Estimates from a network trained on simulations for possibly hypothetical materials

| crystal | space group | theory | remark | result |
|---|---|---|---|---|
| Mg14BaMnO16 | P4/mmm, No. 123 | ML-r²SCAN+U | without LO-TO splitting | highest-frequency Γ mode without LO–TO splitting 672 cm^-1 |
| glassy As6Ga18Ge43S33 | - | ML-r²SCAN+D3 | a learned potential made the glass | ΔE_form -0.23 eV per atom |
| amorphous Al2Er2O5–GaN interface | - | ML-r²SCAN with hybrid band edges | a learned potential made the glass; this method failed a lab check; 4f levels left out | conduction band discontinuity (Al2Er2O5 minus GaN) 1.78 eV |
| SrCaW2O8 | C222, No. 21 | ML-r²SCAN | - | high-frequency relative permittivity 3.23 |
| V2Mo2O11 | Cm, No. 8 | ML-r²SCAN | - | B0 74 GPa |
| In4SnSe8 | R3m, No. 160 | ML-r²SCANh | - | heat of formation -0.64 eV per atom |
| Na (110) on a thortveitite-structured Sc2Si2O7 (111) substrate | - | ML-r²SCAN+rVV10 | this method failed a lab check | interface separation energy 0.59 J m⁻² |
| NiZrO3 | R-3 | ML-r²SCAN | - | electron effective mass m* 7.4 m0 |